Task: estimate the ML model of a dielectric-dependent hybrid+SOC result for a CaTiO₃/AgNbO₃ heterostructure, pseudomorphic on Ba₀.₅Sr₀.₅Hf₀.₂₅Sn₀.₇₅O₃(001) (remark: this method failed a lab check).
Answer: hole barrier from CaTiO₃ into AgNbO₃ -0.57 eV

Task: estimate the ML-HSE06+SOC result for an In₀.₆₂₅Ga₀.₃₇₅As₀.₉₃₇₅P₀.₀₆₂₅/In₀.₂₅Al₀.₂₅Ga₀.₅As₀.₈₁₂₅Sb₀.₁₈₇₅ heterostructure, pseudomorphic on InP(001) (remark: this method failed a lab check).
Answer: hole barrier from In₀.₆₂₅Ga₀.₃₇₅As₀.₉₃₇₅P₀.₀₆₂₅ into In₀.₂₅Al₀.₂₅Ga₀.₅As₀.₈₁₂₅Sb₀.₁₈₇₅ -0.09 eV